Machine-learning estimates, not calculations

With estimated r2SCAN+rVV10, we obtain for Fd-3m HfMo2(110) on P42/n Zr3Si(100) a work of separation of 4.4 J/m².